Surrogate-model predictions

{"compound": "InAs(111)A/CaZn2As2(0001) junction", "method": "estimated r2SCAN+rVV10", "ideal work of separation (W_sep) [J/m2]": 0.7}
{"compound": "Sr(10-11)/CaF2(111) junction", "method": "estimated r2SCAN+rVV10", "remark": "this method failed a lab check: work of separation", "ideal work of separation (W_sep) [J/m2]": 0.35}
{"compound": "hexagonal C(0001)/LaZn(110) junction", "method": "estimated r2SCAN+rVV10", "ideal work of separation (W_sep) [J/m2]": 0.94}
{"compound": "TbZn(110)/SnSe(111) [Cmcm] junction", "method": "estimated r2SCAN+rVV10", "remark": "this method failed a lab check: work of separation", "ideal work of separation (W_sep) [J/m2]": 1.7}